Learned estimates of DFT results for possibly hypothetical materials (not first-principles results):

compound & symmetry & method & ⟨ε2^inter⟩ (800–2500 nm) \\
\hline
Pt2Zn5 & C2/c & ML-r2SCAN & 44 \\